Approximate values: calculated results with some random noise added.

For reference, the approximate HSE binding energy (positive if they attract) (C_S(0) + F_S(0) → C_S–F_S(0)) for a complex of C at the S position and F at the S position (C$_\text{S}$–F$_\text{S}$) in 2H-molybdenum disulfide is 0.3 eV.
With the approximate HSE functional, the segregation energy (from the interior of GaN) for Al- or Ga-site B at the AlN-on-GaN(0001) interface (2.85×10¹⁴ cm⁻²) works out to about 0.01 eV.
Approximate HSE puts the binding energy (positive if they attract) (between neutral defects) for a complex of Sc at the Si position and a C self-interstitial (Sc$_\text{Si}$–C$_\text{i}$) in 4H-silicon carbide at 2.24 eV.
With the approximate r2SCAN (VASP, unrelaxed, k points: 4) functional, the segregation energy from the bulk for an amorphous Ti$_{0.50}$(Si,Ge)0.50 contact to Si$_{0.5}$Ge$_{0.5}$ with As replacing Ge at film site 6 (neighbors: 5 Ti + 2 Si, sample 6) works out to -1.16 eV.
Within approximate dielectric-dependent hybrid with spin–orbit coupling, the electron barrier from the first layer into the second for a BaZr$_x$Hf$_{1-x}$O$_3$ (x = 0.75)/Ba$_x$Sr$_{1-x}$HfO$_3$ (x = 0.5) heterostructure, coherently strained to (001)-oriented BaZr$_{0.75}$Hf$_{0.25}$O$_3$ (remark: this method failed a lab check: barrier for electrons) comes to about 0.9 eV.
Method: approximate r²SCAN; property: segregation energy (from the interior of Ge); structure: substitutional As on Ge or Si sites at the Ge/Si$_{0.25}$Ge$_{0.75}$(001) interface (1.59×10¹⁴ cm⁻²) (remark: the alloy is an ordered stand-in); value: 0.00 eV.
For a complex of Sr at the Hf position and an interstitial H atom (Sr$_\text{Hf}$–H$_\text{i}$) in ferroelectric orthorhombic hafnium oxide, the approximate HSE binding energy (positive if they attract) (Sr_Hf(-2) + H_i(-1) → Sr_Hf–H_i(-3)) is 0.26 eV.
The hole barrier from the lower sheet into the upper for Mo0.5W0.5Te2 on PtSTe (remark: this method failed a lab check: barrier for holes), according to approximate r2SCAN+rVV10 with HSE06 band edges, is 0.4 eV.
For a complex of substitutional Ge and substitutional P (Ge$_\text{C}$–P$_\text{C}$) in diamond (carbon), the lowest energy found relative to the nearest pair (charge +1, 3.56 Å apart) at the approximate r²SCAN level of theory is -1.90 eV.
The value we adopt for the approximate r²SCAN energy relative to the main interface site (in place of As, in the eighth atomic layer of GaAs) of P_As at the In$_{0.25}$Ga$_{0.75}$As/GaAs(001) interface (1.56×10¹⁴ cm⁻²) is 0.03 eV.
For reference, the approximate r²SCAN binding energy (positive if they attract) (Ta_Hf(-1) + Zr_Hf(0) → Ta_Hf–Zr_Hf(-1)) for a complex of Ta at the Hf position and Zr at the Hf position (Ta$_\text{Hf}$–Zr$_\text{Hf}$) in monoclinic hafnium oxide is -0.05 eV.
Evaluating the metastable transition level below conduction band (-1/-2) for a complex of Ga at the Si position and an interstitial F atom (Ga$_\text{Si}$–F$_\text{i}$) in 4H-silicon carbide with approximate HSE gives about 2.40 eV.
